Surrogate-model predictions

At the ML-HSE level, Cr at an interstitial site complexed with interstitial O in polar orthorhombic hafnium oxide (space group Pca2₁, orthorhombic) shows an association energy (neutral defects, positive if bound) of 3.39 eV.
According to estimated HSE, C replacing O complexed with K at an interstitial site in θ-alumina (remark: shallow levels aren't counted) has a (+1/0) CTL above the VBM of 3.09 eV.
According to estimated HSE, Se on N's site next to interstitial N in wurtzite AlN (space group P63mc) has an association energy (EF = Ev + Eg/2, positive if bound) of 0.97 eV.
At the ML-predicted HSE level, Ca replacing Si complexed with S replacing Si in 4H-silicon carbide shows an association energy ((Ca_Si-S_Si) (q = 0) from Ca_Si (q = -2) + S_Si (q = +2), positive if bound) of 2.22 eV.